According to ML-r2SCAN with HSE06 band edges, YPt2 deposited on In2AsP(001) (remark: this method failed a lab check) has an electron barrier of -0.24 eV.

According to ML-r2SCAN with HSE06 band edges, Pd3Sn deposited on diamond(111) (remark: this method failed a lab check) has an electron barrier of 4.11 eV.

At the ML-r2SCAN with HSE06 band edges level, YRh5 deposited on BP(001) (remark: this method failed a lab check) shows an electron barrier of 1.22 eV.

At the ML-r2SCAN with HSE06 band edges level, Pt5Ga3 deposited on diamond(111) (remark: this method failed a lab check) shows an electron barrier of 4.36 eV.

According to ML-r2SCAN with HSE06 band edges, WB2 on c-BN(001) (remark: this method failed a lab check) has an electron barrier of 2.70 eV.

At the ML-r2SCAN with HSE06 band edges level, Ag3Sn deposited on GaSb(001) (remark: this method failed a lab check) shows an electron barrier of 0.41 eV.

According to ML-r2SCAN with HSE06 band edges, Pt2Ga3 deposited on AlGaSb2(110) (remark: this method failed a lab check) has an electron barrier of 0.49 eV.

According to ML-r2SCAN with HSE06 band edges, Ti5Ge3 deposited on Ge(001) (remark: this method failed a lab check) has an electron barrier of 0.58 eV.

At the ML-r2SCAN with HSE06 band edges level, V3Sb deposited on CdS(10-10) (remark: this method failed a lab check) shows an electron barrier of 0.19 eV.

According to ML-r2SCAN with HSE06 band edges, ScPt deposited on 6H-SiC(000-1) (remark: this method failed a lab check) has an electron barrier of 1.46 eV.

According to ML-r2SCAN with HSE06 band edges, HfGa2 deposited on AlGaSb2(001) (remark: this method failed a lab check) has an electron barrier of 0.48 eV.

At the ML-r2SCAN with HSE06 band edges level, NbNi3 deposited on CdS(10-10) (remark: this method failed a lab check) shows an electron barrier of 0.19 eV.

At the ML-r2SCAN with HSE06 band edges level, W2B deposited on Si(001), with Ba segregated at the interface (remark: this method failed a lab check) shows an electron barrier of 0.25 eV.

According to ML-r2SCAN with HSE06 band edges, YGa2 deposited on 6H-SiC(000-1) (remark: this method failed a lab check) has an electron barrier of 1.78 eV.

At the ML-r2SCAN with HSE06 band edges level, V deposited on 6H-SiC(000-1) (remark: this method failed a lab check) shows an electron barrier of 0.81 eV.

At the ML-r2SCAN with HSE06 band edges level, WRh3 deposited on AlSb(001) (remark: this method failed a lab check) shows an electron barrier of 1.10 eV.